# Predictions of a model fitted to DFT (not calculations)

According to ML-r2SCAN meta-GGA, InNi5Ge3Pt15 (space group No. 10) has a shear modulus of 70 GPa.

According to ML-r2SCAN meta-GGA, LaZn3P3 (space group No. 176) has a shear modulus of 32.5 GPa.

At the ML-r2SCAN+D4 level, Mo5P4Sb2 (space group No. 12) shows a shear modulus of 81 GPa.

At the ML-r2SCAN meta-GGA level, Cu2HgSiSeS3 (space group No. 1) shows a shear modulus of 27.9 GPa.